Machine-learning estimates, not calculations

[ML-estimated HSE06] GaP (F-43m), +2 state of Sn_i, zinc-blende: diffusion barrier = 1.26 eV
[ML-estimated r2SCAN] SiC (F-43m), O_C–V_C complex carrying total charge -1, 3C: hopping barrier for long-range diffusion = 3.97 eV
[ML-r2SCAN] α-Al2O3, Cr(i)^+2: kinetic barrier to long-range diffusion = 3.7 eV
[ML-r2SCAN] HfSiO4 (I41/amd), Fe on interstitial sites with charge +2, zircon-type: long-range migration barrier = 0.67 eV
[ML-estimated r2SCAN] AlAs (F-43m), migration of interstitial Bi, zinc-blende, charge +1: diffusion barrier = 1.18 eV
[ML-HSE06] MgO (Fm-3m), Au(i) carrying total charge +3, rock-salt: migration enthalpy = 1.62 eV
[ML-estimated HSE06] AlN (P63mc), As migration by the interstitial mechanism, wurtzite, charge +1: diffusion barrier = 1.25 eV
[ML-predicted HSE06] Si (Fd-3m), Sb migration by the interstitial mechanism, diamond-cubic, charge +3: hopping barrier for long-range diffusion = 1.54 eV
[estimated r2SCAN] hexagonal La2O3, S_i in the 0 charge state: migration barrier = 0.88 eV
[ML-predicted HSE06] Ge (Fd-3m), Ni migration by the interstitial mechanism, diamond-cubic, charge +1: rate-limiting migration barrier = 0.2 eV
[ML-predicted HSE06] MoS2 (P63/mmc), interstitially diffusing O, q = -2, bulk 2H: energy barrier for diffusion (excluding formation) = 1.62 eV
[ML-HSE06] GaN (P63mc), Co interstitial with charge +3, wurtzite: migration barrier = 1.93 eV
[ML-estimated r2SCAN] crystalline InGaZnO4, with Ga and Zn ordered in rows, +3 state of interstitial I atoms: long-range migration barrier = 1.35 eV
[estimated HSE06] rhombohedral LiTaO3, diffusing N interstitials [-1]: migration barrier = 1.06 eV
[estimated HSE06] Y3Al5O12, interstitially diffusing In [+1], garnet: migration enthalpy = 0.71 eV
[estimated r2SCAN] ZnO (P63mc), C migration by the interstitial mechanism, wurtzite, charge 0: activation energy for migration = 1.51 eV
[ML-HSE06] CaF2, interstitial Sn atoms, q = +4, fluorite-type: kinetic barrier to long-range diffusion = 2.63 eV
[ML-HSE06] zinc-blende ZnTe, Mn_i^+3: long-range migration barrier = 0.87 eV
[surrogate r2SCAN] TiO2 (P42/mnm), migration of interstitial chlorine, rutile, charge +3: migration enthalpy = 1.23 eV
[ML-estimated HSE06] SrTiO3 (I4/mcm), I(O) diffusing via V(O) [+3], tetragonal: kinetic barrier to long-range diffusion = 1.24 eV
[estimated HSE06] InP (F-43m), interstitial C diffusion, zinc-blende, charge -2: diffusion barrier = 1.37 eV
[surrogate r2SCAN] GeO2 (P42/mnm), Fe_i^+2, rutile: migration barrier = 0.62 eV
[surrogate r2SCAN] zircon, ZrSiO4, interstitial Ga atoms in the +3 charge state: rate-limiting migration barrier = 0.31 eV
[ML-estimated HSE06] C (Fd-3m), Ag migration by the interstitial mechanism, diamond-cubic, charge +2: migration barrier = 2.12 eV
[ML-predicted HSE06] Cu2O (Pn-3m), Au migration by the interstitial mechanism, cuprite, charge +1: migration enthalpy = 0.53 eV
[surrogate DFT-r2SCAN] Pt (Fm-3m), vanadium migration by the vacancy mechanism, fcc, on Pt's site, paired with a vacancy of Pt: migration barrier = 1.26 eV
[surrogate HSE06] SiO2, substitutional Te on the O sublattice diffusing with a O vacancy in the +2 charge state, α-quartz: rate-limiting migration barrier = 4.13 eV
[estimated r2SCAN] ZrO2 (P42/nmc), diffusing Pd interstitials, q = +1, tetragonal: kinetic barrier to long-range diffusion = 1.81 eV